Properties predicted by machine learning for known or invented materials (not simulated directly).

Crystal & Space group & Case & Functional & Remark & Result \\
\hline
VPt2 on GaN(000-1) & - & - & ML-r2SCAN with HSE06 band edges & this method failed a lab check & n-SBH 0.96 eV \\
V$_3$Pd/4H-SiC (000$\bar{1}$) interface & - & - & ML-r²SCAN & - & interfacial energy 1.43 J/m^2 \\
amorphous Fe53Si29Hf18 oxide & - & - & ML-r2SCAN with HSE06's shift & a learned potential made the glass; this method failed a lab check & estimated Tauc gap 4.34 eV \\
Cd$_2$BaO$_8$ & #2 & - & ML-r²SCAN & - & effective hole mass 3.6 m_0 \\
(0 1 1) Th$_5$BaO$_{11}$ surface & #14 & - & ML-r²SCAN & - & ionization energy 5.32 eV \\
Se$_{0.61}$Ba$_{0.31}$Bi$_{0.08}$ glass & - & - & ML-r2SCAN+rVV10 & a learned potential made the glass & E$_{form}$ -1.19 eV atom⁻¹ \\
AgOF & P-1 & (11-1) surface, from the bulk band edges & ML-r²SCAN & - & ionization energy 5.61 eV \\
Y$_2$BGe & #194 & - & ML-GGA-PBEsol & - & ρ(300 K) 69 uOhm cm \\